amorphous Ge64Si23W13 oxide by ML-r2SCAN with HSE06's shift (remark: a learned potential made the glass; this method failed a lab check) → predicted Eg (Tauc) 4.90 eV
non-crystalline Zn-Mg-Bi-Ga-O (cation ratio Zn:Mg:Bi:Ga = 55:20:14:11) by ML-r2SCAN with HSE06's shift (remark: a learned potential made the glass; this method failed a lab check) → predicted Eg (Tauc) 2.86 eV